Machine-learning estimates, not calculations

{"compound": "R-3m NaTmS2(10-14) with a Cmcm LaRh(111) overlayer", "method": "surrogate r2SCAN+rVV10", "remark": "this method failed a lab check: work of separation", "work of separation [J/m²]": 1.2}
{"compound": "R-3m NaScO2(10-14) with a Fd-3m YIr2(110) overlayer", "method": "surrogate r2SCAN+rVV10", "remark": "this method failed a lab check: work of separation", "work of separation [J/m²]": 1.1}